Estimates from a network trained on simulations for known or invented materials

SiTi₂Mo (P4/mmm, #123); ML-r2SCAN meta-GGA; predicted band gap including spin-orbit coupling 0.00 eV
CuPI (R3̄m, #166); ML-HSE06 hybrid DFT; predicted band gap including spin-orbit coupling 0.78 eV
ScBe₂AgO₄ (R3̄m, #166); ML-HSE06 hybrid DFT; predicted band gap including spin-orbit coupling 3.75 eV
LiInPoSe (I212121); ML-HSE06 hybrid DFT; predicted band gap including spin-orbit coupling 1.07 eV
TeMo₃Au₂ (P6₃/m, #176); ML-r2SCAN meta-GGA; predicted band gap including spin-orbit coupling 0.00 eV
MgNa₂Si₃Se₅ (Pmn2₁, #31); ML-HSE06 hybrid DFT; predicted band gap including spin-orbit coupling 2.13 eV
MnNa₆Se₄ (P6₃mc, #186); ML-HSE06 hybrid DFT; predicted band gap including spin-orbit coupling 2.53 eV
TaVW4 (P4/mmm); ML-r2SCAN meta-GGA; predicted band gap including spin-orbit coupling 0.00 eV
AuLaSe (P4/nmm, #129); ML-r2SCAN+rVV10; predicted band gap including spin-orbit coupling 0.00 eV
AlLi₃As₂ (I4̄2d, #122); ML-HSE06 hybrid DFT; predicted band gap including spin-orbit coupling 1.81 eV
C₂₄H₃₂N₂O₄ (P1̄, #2); ML-HSE06 hybrid DFT; predicted band gap including spin-orbit coupling 3.79 eV
Au₃Ba₇Sb₂ (Cmmm, #65); ML-r2SCAN meta-GGA; predicted band gap including spin-orbit coupling 0.00 eV